Machine-learning estimates for known or invented materials.

Within ML-r²SCAN, the (103) surface of CaNdMn4V2Ga7 (I4/mmm) is found to have a work function of 3.73 eV.

Within ML-r²SCAN, the (011) surface of Ta8O (Fmmm) is found to have a work function of 4.00 eV.

The (10-11) surface plane of Ca3LaPt8 (R3m) was studied in ML-r²SCAN, where its work function equals 3.14 eV.

Within ML-r²SCAN, the (01-15) surface plane of Mn4Rh3Cu (R-3m) is found to have a work function of 4.15 eV.